ML estimates (not calculations):

When Ni15Zr2Gd3C5 (space group P4/n, #85) is calculated with ML-DFT-r2SCAN, the modulus of hydrostatic compression is 183 GPa.
When Ti3Ga (space group P63/mmc) is calculated with ML-DFT-r2SCAN, the modulus of hydrostatic compression is 124 GPa.
When Te10H16CuO10 (space group P21/c, #14) is calculated with ML-r²SCAN+U+rVV10, the modulus of hydrostatic compression is 21 GPa.
When Ba2OSe (space group P4/nmm, #129) is calculated with ML-DFT-r2SCAN, the modulus of hydrostatic compression is 45 GPa.